ML-r²SCAN+rVV10 predicts that BaSrTi₂O₆(100) [perovskite (110)] with a CaP(101̄0) overlayer (remark: this method failed a lab check) has a work of separation of 1.52 J m-2. ML-r²SCAN+rVV10 with HSE06 band edges predicts that Po on O's site in SiOS [P21/c] (remark: further charges may be stable) has a charge-state transition level (0/-1) referenced to the VBM of 4.08 eV.